Task: estimate the ML-r²SCAN result for NiAl3Ge3 (P-3m1).
Answer: bare plasma frequency ωpl 4.26 eV

Q: What does ML-r²SCAN give for Y6CoBi2 (P-62m)?
A: The bare plasma frequency ωpl is 1.76 eV.

Task: estimate the ML-r²SCAN result for Zr4Sc6Al3Ga2Ir5 (P4/mmm).
Answer: bare plasma frequency ωpl 2.37 eV

Q: What does ML-r²SCAN give for Ca3Mg2In (P4/mmm)?
A: The bare plasma frequency ωpl is 4.96 eV.

Q: What does ML-r²SCAN give for AlSiGe2Ru4 (Pmma)?
A: The bare plasma frequency ωpl is 5.25 eV.

Q: What does ML-r²SCAN give for Rh2Co3 (Cmcm)?
A: The bare plasma frequency ωpl is 5.39 eV.

Q: What does ML-r²SCAN give for Y2NbVFeW (P21/m)?
A: The bare plasma frequency ωpl is 2.12 eV.

Q: What does ML-r²SCAN give for Ba9Zn4Co2Ge6 (C2)?
A: The bare plasma frequency ωpl is 1.05 eV.

Task: estimate the ML-r²SCAN result for VIr2Al8 (Immm).
Answer: bare plasma frequency ωpl 2.66 eV

Task: estimate the ML-r²SCAN result for PdAg4 (R-3m).
Answer: bare plasma frequency ωpl 7.69 eV

Q: What does ML-r²SCAN give for Li2As7Te12 (C2/m)?
A: The bare plasma frequency ωpl is 2.20 eV.

Q: What does ML-r²SCAN give for Mg3GaSn2 (Cmmm)?
A: The bare plasma frequency ωpl is 8.70 eV.

Q: What does ML-r²SCAN give for Ca2MgRh2 (P4/mbm)?
A: The bare plasma frequency ωpl is 3.13 eV.

Q: What does ML-r²SCAN give for Zr5Ti20Ga2Ag5 (P21/c)?
A: The bare plasma frequency ωpl is 1.56 eV.

Task: estimate the ML-r²SCAN result for Ca8GaAl2 (C2/m).
Answer: bare plasma frequency ωpl 1.74 eV

Q: What does ML-r²SCAN give for V6Cr2SiS14 (I-4)?
A: The bare plasma frequency ωpl is 0.50 eV.

Q: What does ML-r²SCAN give for MgPdAl2 (Cmcm)?
A: The bare plasma frequency ωpl is 6.10 eV.

Task: estimate the ML-r²SCAN result for Sc5Ga2AgIr2Pd (R-3m).
Answer: bare plasma frequency ωpl 4.05 eV

Q: What does ML-r2SCAN+rVV10 give for Sr2Sn2Ge3 (C2/m)?
A: The bare plasma frequency ωpl is 2.87 eV.

Q: What does ML-r2SCAN+rVV10 give for Y2Mg4Ta9Ni2Se6O6 (P4/nmm)?
A: The bare plasma frequency ωpl is 2.65 eV.

Task: estimate the ML-r²SCAN result for Sc6GaP2 (Immm).
Answer: bare plasma frequency ωpl 1.55 eV

Q: What does ML-r²SCAN give for Al19Ag3Ge2Sb3Pd4 (R3m)?
A: The bare plasma frequency ωpl is 3.84 eV.

Task: estimate the ML-r²SCAN result for La3PtRh (P-1).
Answer: bare plasma frequency ωpl 2.40 eV

Q: What does ML-r²SCAN give for TiZn9CuRu4 (R3m)?
A: The bare plasma frequency ωpl is 3.07 eV.